Surrogate-model predictions.

ML-r²SCAN run on Cu3AsO6 (space group P4/n) finished: formation energy from the elements = -0.83 eV/atom
ML-RPBE run on Nd3Pd4Si4 (space group Immm), (114) surface finished: ΔE_H (RPBE) = -0.38 eV
ML-r²SCAN run on LaAgMn4 (space group Cmcm) finished: Drude plasma energy ħΩ_p = 2.20 eV
ML-r²SCANh run on TlPb2LaSnSe4S (space group R3m) finished: predicted VBM–CBM gap = 1.30 eV
ML-r²SCAN run on Si0.95Ti0.05O1.31N0.46 glass (remark: a learned potential made the glass) finished: energy of formation = -2.35 eV/atom
ML-r²SCAN+U run on B3CuO6 (space group P-1), (1-10) surface finished: valence band maximum below the vacuum level = 7.97 eV
ML-r²SCAN run on AsP2O7 (space group P1) finished: hole effective mass = 4.8 m_0
ML-r²SCAN run on Ta12TlN3C6Se6 (space group P-62m), (21-30) surface finished: adsorption energy E_ads of H at the r2SCAN level = -0.79 eV
ML-r²SCAN run on ScMoN2 (space group Pmm2), (102) surface finished: specific surface energy = 2.08 J m-2
ML-r²SCAN+rVV10 run on AgCuHgGeSe4 (space group I-4), Cu_Hg–Hg_Cu double antisite, charge: 0 finished: total energy change on exchanging the positions of two nearby atoms = 0.21 eV
ML-r²SCAN+rVV10 run on monolayer antimonene on Ru(11-20) finished: unrelaxed separation energy per unit area = 4.67 J m-2
ML-r²SCAN run on RuPdBe2 (space group Pmma) finished: G = 104 GPa
ML-r²SCAN run on Mg2ScO2(BO3) (space group P2/m) finished: hole effective mass = 3.11 m_0
ML-HSE06 run on Li3Cr16In4AgSe32 (space group Cc), antisite In on the Cr sublattice (remark: further charges may be stable) finished: (1+/0) thermodynamic transition level above the valence band edge = 0.19 eV
ML-r²SCAN run on glassy Co59Ta15Y12B14 (remark: a learned potential made the glass) finished: formation energy E_f = -0.03 eV/atom
ML-r²SCAN run on Zr4Ti2AlCd2N3 (space group Cmcm) finished: G = 87 GPa